Estimated by a model fitted to DFT

Task: estimate the ML-predicted r2SCAN meta-GGA result for diffusion of interstitial Mn in β-silicon nitride (q=+3).
Answer: migration barrier 0.29 eV

Q: What does ML-predicted r2SCAN meta-GGA give for Se migration by the interstitial mechanism in ZrO2 [P42/nmc] (tetragonal, charge +2)?
A: The migration barrier is 1.53 eV.